Surrogate-model predictions

Formula; Symmetry; Case; Method; Result
InP; -; mobile interstitial W in charge state +6, zinc-blende; surrogate r2SCAN; migration enthalpy 2.6 eV
HfZrO4; Pc; Fe(i)(+3), ordered ferroelectric; surrogate HSE06; kinetic barrier to long-range diffusion 2.48 eV
GaN; P63mc; Cr in interstitial configuration, q = +4, wurtzite; surrogate HSE06; migration barrier 1.84 eV
MoS2; P63/mmc; P in interstitial configuration carrying total charge -1, bulk 2H; ML-estimated r2SCAN; activation energy for migration 1.03 eV
SiC; P63mc; ruthenium hopping via vacancies, 4H, on C's site, paired with a vacancy of C, charge 0; surrogate HSE06; migration barrier 4.6 eV
MgO; Fm-3m; Sb on interstitial sites in the +3 charge state, rock-salt; ML-predicted HSE06; migration barrier 2.3 eV
La2O3; P-3m1; Cl(O) diffusing via V(O), q = +1, hexagonal; surrogate r2SCAN; rate-limiting migration barrier 1.78 eV
Ta; Im-3m; Mg_Ta-V_Ta pair, bcc; estimated r2SCAN; migration barrier 0.8 eV
BeO; -; +1 state of interstitially diffusing N, wurtzite; estimated r2SCAN; migration energy 2.18 eV
CaF2; Fm-3m; vacancy-mediated Ge_Ca (V_Ca partner) [-2], fluorite-type; ML-r2SCAN; energy barrier for diffusion (excluding formation) 1.77 eV
SnO2; P42/mnm; Ge_Sn–V_Sn pair in charge state -4, rutile; estimated HSE06; kinetic barrier to long-range diffusion 2.39 eV
ZrO2; P42/nmc; Na_i, q = +1, tetragonal; ML-estimated HSE06; long-range migration barrier 1.95 eV
litharge-type SnO; -; Mo atom at an interstitial site with charge 0; surrogate r2SCAN; migration barrier 1.06 eV
AlN; P63mc; Hf migration by the interstitial mechanism, wurtzite, charge +2; estimated r2SCAN; hopping barrier for long-range diffusion 2.06 eV
LaAlO3; -; interstitially diffusing In in charge state +3, rhombohedral; surrogate r2SCAN; migration energy 1.18 eV
Ir; Fm-3m; H_Ir-V_Ir pair, fcc; ML-r2SCAN; long-range migration barrier 1.01 eV
Y3Al5O12; Ia-3d; Ru migration by the interstitial mechanism, garnet, charge +1; surrogate HSE06; migration barrier 1.28 eV
Si; Fd-3m; W migration by the vacancy mechanism, diamond-cubic, on Si's site, paired with a vacancy of Si, charge -2; ML-estimated HSE06; migration barrier 2.04 eV
YF3; -; substitutional N on the F sublattice diffusing with a F vacancy in the -1 charge state, orthorhombic; estimated r2SCAN; diffusion barrier 0.89 eV
HfSiO4; I41/amd; As migration by the interstitial mechanism, zircon-type, charge +1; surrogate r2SCAN; energy barrier for diffusion (excluding formation) 0.77 eV
bixbyite Y2O3; -; O-site Se with an adjacent O vacancy with charge 0; ML-estimated HSE06; migration barrier 3.07 eV
bixbyite Sc2O3; -; vacancy-assisted S on O sites (with V_O), q = 0; ML-predicted r2SCAN; migration barrier 3 eV
AlAs; F-43m; Ru_int [0], zinc-blende; ML-r2SCAN; migration barrier 1.02 eV
rock-salt TiC; -; Ca on C moving with a neighbouring V_C; ML-estimated r2SCAN; migration barrier 4.87 eV
WS2; P63/mmc; barium migration by the interstitial mechanism, bulk 2H, charge +2; ML-predicted r2SCAN; diffusion barrier 1.5 eV
rutile GeO2; -; 0 state of diffusing Mn interstitials; ML-HSE06; kinetic barrier to long-range diffusion 0.45 eV
SiGe; F-43m; migration of interstitial Se, ordered zinc-blende, charge 0; surrogate r2SCAN; migration barrier 1.25 eV
Ge; -; Br on interstitial sites with charge -1, diamond-cubic; ML-r2SCAN; kinetic barrier to long-range diffusion 1.18 eV
ZnSe; -; substitutional Zr on the Zn sublattice diffusing with a Zn vacancy carrying total charge 0, zinc-blende; ML-r2SCAN; hopping barrier for long-range diffusion 1.61 eV
tetragonal SrTiO3; -; Cl_O-V_O pair with charge +1; surrogate r2SCAN; hopping barrier for long-range diffusion 1.94 eV
ZnS; -; Ru atom at an interstitial site, q = +2, zinc-blende; ML-predicted HSE06; migration barrier 1.31 eV
TaN; P-6m2; Ga_N bound to a nearest-neighbour N vacancy, WC-type; ML-predicted r2SCAN; migration barrier 4.77 eV